Estimated by a model fitted to DFT

1. InGaZnO4 (space group No. 10), oxygen–silicon complex (O_Ga–Si_Ga), chemically ordered alloy: estimated HSE (remark: shallow levels aren't counted) (+/0) level relative to the valence band maximum 2.13 eV
2. HfZrO4 (space group No. 7), cadmium–yttrium complex (Cd_Hf–Y_Hf), chemically ordered alloy: ML-estimated HSE binding energy of the complex (neutral pair from neutral constituents, energy cost of separating the pair) 0.67 eV
3. WSe2 (space group No. 194), migration of the gallium interstitial, bulk 2H, q=+1: ML-predicted HSE migration barrier 1.38 eV
4. SiC (space group No. 186), diffusion of the I_C-V_C complex, 4H, q=-1: ML-predicted HSE migration barrier 4.57 eV